Machine-learning estimates, not calculations

Formula & Space group & System & Theory & Remark & Result \\
\hline
zincblende ZnS & - & complex formed by a chromium interstitial and a hydrogen interstitial & estimated hybrid DFT (HSE06) & shallow levels aren't counted & ε(+/0) − Ev 1.9 eV \\
rutile SnO₂ & - & complex formed by a carbon-for-oxygen substitution and a chlorine interstitial & ML-estimated hybrid DFT (HSE06) & shallow levels aren't counted & ε(3+/+) − Ev 2.05 eV \\
alpha-Al₂O₃ & R3̄c & complex formed by the oxygen vacancy and a chromium interstitial & ML-estimated hybrid DFT (HSE06) & - & binding energy Eb for V(O) (q = 0) + Crᵢ (q = 0) -> (V(O)–Crᵢ) (q = 0) (energy cost of separating the pair) 1.61 eV \\
HfO2 & Pca21 & N migration by the interstitial mechanism, polar orthorhombic, charge -3 & estimated DFT (r2SCAN) & - & migration barrier 1.33 eV \\
diamond cubic Si & Fd-3m & Ag on Si's site next to Pd on Si's site & ML-estimated hybrid DFT (HSE06) & shallow levels aren't counted & Ec − ε(+/0) 0.82 eV \\
rutile GeO₂ & - & complex formed by an aluminum-for-germanium substitution and a tellurium-for-oxygen substitution & surrogate hybrid DFT (HSE06) & - & binding energy Eb for Al(Ge) (q = 0) + Te(O) (q = +4) + h⁺ -> (Al(Ge)–Te(O)) (q = +5) (energy cost of separating the pair) 2.42 eV \\
2H-MoS2 & P63/mmc & Cu on Mo's site next to Fe on Mo's site & estimated hybrid DFT (HSE06) & - & binding energy Eb for Fermi level in the middle of the gap (energy cost of separating the pair) 0.09 eV \\
zincblende ZnSe & - & complex formed by an iron-for-zinc substitution and the zinc vacancy & surrogate hybrid DFT (HSE06) & - & binding energy Eb for Fermi level at the conduction band minimum (energy cost of separating the pair) 0.04 eV \\
low quartz (SiO₂) & - & complex formed by a nitrogen-for-oxygen substitution and a scandium-for-silicon substitution & ML-hybrid DFT (HSE06) & - & binding energy Eb for N(O) (q = +1) + Sc(Si) (q = +1) + h⁺ -> (N(O)–Sc(Si)) (q = +3) (energy cost of separating the pair) 3.75 eV \\
4H-SiC & - & complex formed by a nitrogen-for-silicon substitution and an oxygen-for-carbon substitution & ML-estimated hybrid DFT (HSE06) & shallow levels aren't counted & ε(+/0) − Ev 2.76 eV \\
wurtzite BeO & - & complex formed by a scandium-for-beryllium substitution and a tungsten-for-beryllium substitution & estimated hybrid DFT (HSE06) & shallow levels aren't counted & Ec − ε(4+/3+) 8.36 eV \\
beta-Ga₂O₃ & - & complex formed by a zirconium-for-gallium substitution and a manganese interstitial & ML-estimated hybrid DFT (HSE06) & - & binding energy Eb for Zr(Ga) (q = +1) + Mnᵢ (q = +1) -> (Zr(Ga)–Mnᵢ) (q = +2) (energy cost of separating the pair) -0.39 eV \\
baddeleyite (ZrO₂) & - & complex formed by a tantalum-for-zirconium substitution and a nickel interstitial & ML-predicted hybrid DFT (HSE06) & shallow levels aren't counted & Ec − ε(4+/3+) 4.58 eV \\
diamond-cubic Ge & - & complex formed by gallium on a lattice site and zinc on a lattice site & surrogate hybrid DFT (HSE06) & - & binding energy Eb for Ga(Ge) (q = -1) + Zn(Ge) (q = -2) + h⁺ -> (Ga(Ge)–Zn(Ge)) (q = -2) (energy cost of separating the pair) -0.38 eV \\
zincblende GaP & F4̄3m & gallium-vacancy-assisted migration of gallium-site tungsten, net charge 0 & ML-estimated DFT (r2SCAN) & - & migration barrier 2.37 eV \\
wurtzite AlN & - & complex formed by a chromium interstitial and a nitrogen self-interstitial & ML-predicted hybrid DFT (HSE06) & shallow levels aren't counted & ε(−/2−) − Ev 4.89 eV \\
zincblende InP & - & complex formed by an aluminum-for-indium substitution and a phosphorus antisite on the indium site & estimated hybrid DFT (HSE06) & shallow levels aren't counted & ε(2+/+) − Ev 0.92 eV \\
cubic BAs & F-43m & interstitial Cu next to interstitial K & ML-estimated hybrid DFT (HSE06) & shallow levels aren't counted & ε(2+/0) − Ev 1.15 eV \\
garnet Y₃Al₅O₁₂ & Ia3̄d & arsenic hopping between interstitial positions, triply positive & surrogate DFT (r2SCAN) & - & migration barrier 1.21 eV \\
Cu2O & Pn-3m & vanadium migration by the interstitial mechanism, cuprite, charge +1 & ML-hybrid DFT (HSE06) & - & migration barrier 0.72 eV \\
BN & F4̄3m & complex formed by a boron antisite on the nitrogen site and a potassium-for-boron substitution & ML-hybrid DFT (HSE06) & - & binding energy Eb for B(N) (q = 0) + K(B) (q = +1) -> (B(N)–K(B)) (q = +1) (energy cost of separating the pair) 4.09 eV \\
A-La₂O₃ & - & complex formed by an aluminum-for-lanthanum substitution and a fluorine interstitial & ML-predicted hybrid DFT (HSE06) & shallow levels aren't counted & ε(0/−) − Ev 1.06 eV \\
rhombohedral LaAlO3 & R-3c & As on O's site next to a vacancy of Al & estimated hybrid DFT (HSE06) & shallow levels aren't counted & ε(4+/2+) − Ev 1.68 eV \\
zincblende GaAs & F4̄3m & complex formed by a tin-for-gallium substitution and a sodium interstitial & estimated hybrid DFT (HSE06) & shallow levels aren't counted & ε(2+/0) − Ev 1.21 eV \\